Approximate values from a learned model for materials that may not exist (not calculations)

- Hf$_{3}$TiO$_{8}$ (No. 2): ML-r²SCAN high-frequency dielectric constant 5.07
- Ge$_{5}$WO$_{13}$ (No. 14): ML-HSE06 high-frequency dielectric constant 4.24
- Ca$_{2}$Pt$_{3}$O$_{8}$ (No. 166): ML-r²SCAN high-frequency dielectric constant 5.28
- MgHf(BO$_{3}$)$_{2}$ (No. 148): ML-HSE06 high-frequency dielectric constant 3.16
- AgZn$_{3}$InO$_{5}$ (No. 20): ML-r²SCAN electronic part of the relative permittivity at the r²SCAN level 5.21
- K$_{6}$Rb$_{2}$Cu$_{4}$AsP$_{3}$ (No. 186): ML-HSE06 high-frequency dielectric constant 5.29
- SnSiSe$_{4}$ (No. 112): ML-HSE06 high-frequency dielectric constant 6.45
- CdGeAs$_{2}$ (No. 122): ML-r²SCAN high-frequency dielectric constant 14.9
- Tb$_{2}$Te$_{3}$ (No. 70): ML-HSE06 high-frequency dielectric constant 7.93
- Ba$_{2}$BrNbO$_{6}$ (No. 87): ML-HSE06 high-frequency dielectric constant 4.30
- NpF3 (P63/mmc): ML-HSE06 high-frequency dielectric constant 2.87
- Sr2Ag3US6 (R3): ML-r²SCAN electronic part of the relative permittivity at the r²SCAN level 6.85
- TlZnInF$_{6}$ (No. 74): ML-r²SCAN electronic part of the relative permittivity at the r²SCAN level 2.53
- La$_{2}$ThSe$_{5}$ (No. 62): ML-r²SCAN and r²SCAN+rVV10 high-frequency dielectric constant 8.3
- Zn$_{2}$SnF$_{6}$ (No. 162): ML-HSE06 high-frequency dielectric constant 2.68
- Sr$_{4}$Zn$_{3}$Re$_{4}$GeO$_{23}$ (No. 63): ML-r²SCAN and r²SCAN+rVV10 high-frequency dielectric constant 3.92
- LiAg$_{7}$Al$_{8}$S$_{16}$ (No. 82): ML-r²SCANh high-frequency dielectric constant 4.87
- SrYIO$_{6}$ (No. 163): ML-r²SCAN electronic part of the relative permittivity at the r²SCAN level 3.22
- Zn(IO$_{3}$)$_{2}$ (No. 4): ML-HSE06 high-frequency dielectric constant 3.60
- BaCa$_{3}$Zr$_{2}$TiSe$_{5}$S$_{5}$ (No. 8): ML-r²SCANh high-frequency dielectric constant 7.06
- K$_{2}$LaYZr$_{2}$O$_{8}$ (No. 19): ML-HSE06 high-frequency dielectric constant 3.63
- CuGaSi$_{2}$SbP$_{3}$ (No. 1): ML-r²SCANh high-frequency dielectric constant 11.8
- Sc$_{2}$SnO$_{5}$ (No. 58): ML-HSE06 high-frequency dielectric constant 3.43
- N (No. 166): ML-r²SCAN electronic part of the relative permittivity at the r²SCAN level 2.22
- MnAlPS (R3m): ML-r²SCAN high-frequency dielectric constant 6.68
- Gd$_{4}$Sc$_{3}$AlO$_{12}$ (No. 2): ML-r²SCAN electronic part of the relative permittivity at the r²SCAN level 4.38
- Ag$_{2}$MgSiS$_{4}$ (No. 215): ML-HSE06, on the structure from r²SCAN+rVV10 electronic contribution to the relative permittivity at the HSE06 level 4.99
- CsNbSBr$_{4}$ (No. 5): ML-r²SCAN electronic part of the relative permittivity at the r²SCAN level 3.95
- Sc$_{4}$PaV$_{3}$O$_{16}$ (No. 76): ML-HSE06 high-frequency dielectric constant 4.70
- ZrPtSe4 (Imm2): ML-r²SCAN electronic part of the relative permittivity at the r²SCAN level 12.9
- SmBi$_{3}$S$_{6}$ (No. 11): ML-r²SCAN electronic part of the relative permittivity at the r²SCAN level 9.5
- CaGa$_{2}$S$_{4}$ (No. 66): ML-HSE06 high-frequency dielectric constant 5.02